Approximate values from a learned model for materials that may not exist:

ML-HSE06 + spin-orbit coupling run on Al0.6875Ga0.3125As0.375Sb0.625/CdS1−xSex (x = 0.25) heterojunction, pseudomorphic on AlP(001) (remark: this method failed a lab check) finished: CBO (CdS0.75Se0.25 − Al0.6875Ga0.3125As0.375Sb0.625) = -0.54 eV